Approximate values from a learned model for real and hypothetical materials (not calculations):

Task: estimate the ML-r2SCAN+rVV10 with HSE06 band edges result for a CoSi (110) contact on Ba2ZnN2 (110), lattice match 4 (remark: this method failed a lab check).
Answer: n-type Schottky barrier height 0.01 eV

Q: What does ML-r2SCAN+rVV10 with HSE06 band edges give for an In (101) contact on Sr4As2O (001) (remark: this method failed a lab check)?
A: The n-type Schottky barrier height is 0.54 eV.

Q: What does ML-r2SCAN+rVV10 with HSE06 band edges give for P-6m2 TaN(11-20) on R-3m B(10-11), fit 3 (remark: this method failed a lab check)?
A: The n-type Schottky barrier height is 1.38 eV.

Q: What does ML-r2SCAN+rVV10 with HSE06 band edges give for a tetragonal MoO2 (100) contact on Ta2O5 (100), lattice match 2 (remark: this method failed a lab check)?
A: The n-type Schottky barrier height is 1.83 eV.